Formula	Space group	Theory	Figure of merit ρλ along the optimal transport axis [×10⁻¹⁶ Ω m²]
Ca2Ni2Ag	Immm	ML-r²SCAN	14
Co5Mn6Zn	Immm	ML-r²SCAN	14
LiPdSr6	R-3m	ML-r²SCAN	30
Au4Bi2Ga9Mg9	P-4	ML-r²SCAN	16
Mn2MoRu10Sb4Ti	Imm2	ML-r²SCAN	20
AsS4Sc5Te2Zr	R-3m	ML-r²SCAN	19
AlMoZr2	P-1	ML-r²SCAN	15
CrP3Ti2	P-3m1	ML-r²SCAN	18
D1a Ni4W	-	ML-r²SCAN	10
Cu2LaSb4Zr	P3	ML-r²SCAN	19
V2Pd8Ga	C2/m	ML-r²SCAN	18
Ni2PtSn3Ti2	I4/mmm	ML-r²SCAN	17